Estimated by a model fitted to DFT

{"compound": "TmIn3(100)/hexagonal NbN(10-12) junction", "method": "estimated r2SCAN+rVV10", "work of separation [J/m²]": 3.05}